ML-r2SCAN+rVV10 gives amorphous Ag60Bi22Sn18 oxide (remark: a learned potential made the glass) a modulus of elasticity in tension of 57 GPa.

ML-HSE06 hybrid DFT predicts that monoclinic HgAg2SiTe2S2 in #5 has a predicted VBM–CBM gap of 1.23 eV.

ML-r2SCAN+rVV10 predicts that tin gallium zinc oxide glass (Sn0.36Ga0.33Zn0.31O1.525) (remark: a learned potential made the glass) has a modulus of elasticity in tension of 117 GPa.

ML-r2SCAN with HSE06 band edges gives HfOs on top of ZnTe(110) (remark: this method failed a lab check) a φBn of 0.86 eV.

ML-r2SCAN meta-GGA gives cubic Ni4MnHf in #216 a predicted VBM–CBM gap of 0.00 eV.

ML-HSE06 hybrid DFT gives a (30-2) slab of monoclinic C6H6N4O3Pb in #14 (from the bulk band edges) a valence band maximum below the vacuum level of 6.67 eV.

ML-DFT (PBEsol) gives rhombohedral ZrRh3Ba4O12 in #166 a room-temperature resistivity of 152 μΩ cm.

ML-r2SCAN+rVV10 predicts that boron lanthanum titanium oxide glass (B0.46La0.29Ti0.25O1.625) (remark: a learned potential made the glass) has an E_form of -3.16 eV per atom.

ML-r2SCAN meta-GGA predicts that orthorhombic Zn2Ba2FrF9 in #24 has a hole effective mass of 3.7 m_e.

ML-r2SCAN with HSE06's shift predicts that amorphous Si83Nb17 oxide (remark: a learned potential made the glass; this method failed a lab check) has a predicted band gap energy by the Tauc method of 5.08 eV.

ML-HSE06 with spin–orbit coupling predicts that an Al0.875Ga0.125As0.75P0.25/In0.75Ga0.25P heterostructure grown on GaAs(001) (remark: this method failed a lab check) has a barrier height for holes going from Al0.875Ga0.125As0.75P0.25 to In0.75Ga0.25P of -0.17 eV.

ML-HSE06 hybrid DFT predicts that the point defect Hf_Ac in trigonal actinium oxide (Ac2O3) in #164 (remark: further charges may be stable) has a (-1/0) acceptor level above the valence band of 4.83 eV.